Learned estimates of DFT results for real and hypothetical materials (not calculations).

ML-r2SCAN+U+rVV10 run on Cs2FeCl4 (I4/mmm, tetragonal) finished: distance to the next valence band of its spin = 0.97 eV
ML-r2SCAN+U+rVV10 run on C4H8N2CuO6 (P21/c) finished: distance to the next valence band of its spin = 0.00 eV